Approximate values from a learned model for materials that may not exist (not simulated directly)

[ML-r²SCAN] C8H6Cl2LiN2O5 (P-1) (remark: without LO-TO splitting): top zone-centre optical mode = 3444 cm^-1
[ML-r²SCAN] MoYSbO7 (P-3) (remark: without LO-TO splitting): top zone-centre optical mode = 885 cm^-1
[ML-r²SCAN] RhY on amorphous HfO2 (remark: a learned potential made the glass): unrelaxed work of adhesion = 3.1 J/m²
[ML-r2SCAN+rVV10] Pm-3m LuPd(110) on P21212 As2SO6(001) (remark: this method failed a lab check): work of separation (WoS) = 2.1 J/m²
[ML-r2SCAN+rVV10 with HSE06 band edges] film of cubic Li2Te(111) on cubic InP(111)B: valence-band edge of Li2Te above that of InP = -0.6 eV
[ML-r2SCAN+D3] non-crystalline Se65Sb14As11Ge10 (remark: a learned potential made the glass): energy of formation per atom = -0.1 eV per atom
[ML-r2SCAN+U] zinc cobalt fluoride (ZnCo3F8) (C222) (remark: without LO-TO splitting): top zone-centre optical mode = 499 cm^-1
[ML-r2SCAN+rVV10] P-3m1 CaO2H2(0001) on I-42d AgAlS2(110) (remark: this method failed a lab check): work of separation (WoS) = 0.4 J/m²
[ML-HSE06] C16H16Li2O2Sn (Cc): predicted band gap = 4.5 eV
[ML-HSE06, on the structure from r2SCAN] Hf2O(SO4)3 (R-3c): HSE06 electronic dielectric constant = 2.6
[ML-r²SCAN] Mn6Zr2As (P-62m): bulk elastic modulus = 85 GPa
[ML-r²SCAN] Pr6Hg5Se (C2/m): G = 23 GPa
[ML-HSE06] Sr2Sc2O5 (Immm), (010) surface, from the bulk band edges: E_vac − E_VBM = 5.9 eV
[ML-r2SCAN+U and HSE06] Mg2FeO4 (Cmmm): ε∞ = 4.2
[ML-r2SCAN+rVV10] amorphous Ge63Ti37 oxide (remark: a learned potential made the glass): mass density (ρ) = 3.7 g/cm^3
[ML-r²SCAN] Na10TeMoP2O8 (P-1): εs = 8
[ML-r2SCAN with HSE06's shift] non-crystalline La2O3-Al2O3-WO3 (29.4 mol% Al2O3 and 16.5 mol% WO3, balance La2O3) (remark: a learned potential made the glass; this method failed a lab check): predicted Tauc bandgap Eg = 4.7 eV
[ML-optB88-vdW] barium lanthanum aluminum sulfide (BaLaAlS4) (P21/m): E_form = -2.0 eV per atom
[ML-HSE06+SOC] AlAs0.3125Sb0.6875/In0.25Al0.5625Ga0.1875As on GaAs(001) (remark: this method failed a lab check): valence-band edge of AlAs0.3125Sb0.6875 above that of In0.25Al0.5625Ga0.1875As = 0.7 eV
[ML-r2SCAN+rVV10] non-crystalline Se63Fe22Sb15 (remark: a learned potential made the glass): Young's modulus of elasticity = 24 GPa
[ML-r2SCAN+rVV10] non-crystalline Ge47La31As12S10 (remark: a learned potential made the glass): Young's modulus of elasticity = 56 GPa
[ML-r2SCAN+U] calcium cobalt scandium oxide (Ca3CoScO6) (R-3c), temp. 300 K: monoisotopic lattice thermal conductivity = 8 W/m-K
[ML-r²SCAN] CaOHF (P1): εs = 8
[ML-r²SCAN] non-crystalline S71Ge17In12 (remark: a learned potential made the glass): static dielectric constant ε0 = 9
[ML-r2SCAN+rVV10] bilayer CdFe2S4 (group 186) (remark: this method failed a lab check): reversible work of separation per unit interface area = 0.36 J/m²
[ML-r²SCAN] magnesium metatitanate (P-1): ε∞ = 3.5
[ML-r2SCAN+rVV10] orthorhombic AlTaO4(001)/cubic SrF2(110) (remark: this method failed a lab check): work of separation (WoS) = 0.9 J/m²
[ML-r²SCAN] HfOS (P213), O and S on each other's sites, charge: 0: site-exchange energy for two neighboring atoms = 2.8 eV
[ML-r2SCAN and HSE06] Al3CuP2Se2 (P-4m2): εs = 9
[ML-r2SCAN+rVV10] P-43m Cu3TaTe4(110) on C2/c Y2SiO5(20-1) (remark: this method failed a lab check): work of separation (WoS) = 0.7 J/m²
[ML-r²SCAN] bct indium metal, isolated Al impurity: enthalpy of solution from the pure element = 0.6 eV
[ML-HSE06, on the structure from B3LYP] CaNaO2 (P63/mmc): HSE06 electronic dielectric constant = 2.8